Surrogate-model predictions

Formula	Space group	Case	Theory	Result
rutile GeO2	-	Sb diffusing interstitially, q = +5	surrogate HSE06 hybrid DFT	migration barrier 2.11 eV
bulk 2H-WSe2	-	Sc diffusing interstitially, q = +1	estimated r2SCAN meta-GGA	migration barrier 1.51 eV
bixbyite Y2O3	-	vacancy-assisted diffusion of substitutional Cl on O sites, q = +3	estimated r2SCAN meta-GGA	migration barrier 1.78 eV
CuAu-I ordered InGaAs2	P-4m2	I on As's site next to P on As's site, an ordered alloy	estimated HSE06 hybrid DFT	pair binding energy (isolated defects minus complex) for I_{As}^{2+} + P_{As}^{0} -> (I_{As}–P_{As})^{2+} -0.03 eV